Rough figures, taken from calculations and perturbed at random.

The table lists the approximate r2SCAN+rVV10 with HSE06 band edges electron barrier from the lower sheet into the upper for Mo₀.₇₅W₀.₂₅Se₂/MoSTe bilayer as about -0.4 eV.
For reference, the approximate r²SCAN conduction band offset (Al0.25Ga0.75N less GaN) for the Al₀.₂₅Ga₀.₇₅N/GaN(0001) heterojunction is 0.27 eV.
For the work of separation for a BaH₂(100) [Pnma]/ZnSb(100) [Pbca] stack, the approximate r2SCAN+rVV10 value is 1.6 J/m².
For the nitrogen–nitrogen complex (N(O)–N(O)) in monoclinic zirconium(IV) oxide, the approximate HSE transition level below conduction band (+2/+1) is 3.04 eV.
Checked the approximate r²SCAN segregation energy (from the interior of Si) for Li_i at the Si₀.₇₅Ge₀.₂₅/Si(001) heterointerface (1.69×10¹⁴ atoms/cm²) (remark: the alloy is an ordered stand-in) and got about 0.0 eV.
Using approximate r2SCAN+rVV10 with HSE06 band edges, we find that the hole barrier from the lower sheet into the upper for Mo₀.₅W₀.₅Se₂/WTe₂ bilayer (remark: this method failed a lab check: barrier for holes) is 1.16 eV.
At the approximate PBE0 level, the transition level above valence band (+3/+1) for the vacancy–germanium complex (V(O)–Ge(La)) in hexagonal lanthanum sesquioxide is 3.30 eV.
With exchange and correlation described by approximate HSE06 + spin-orbit coupling, the electron barrier from the first layer into the second for the HgCdTe (Hg content 50%)/CdMgTe (Cd content 12.5%) heterojunction on a (110) Cd₀.₂₅Mg₀.₇₅Te substrate is about 1.4 eV.
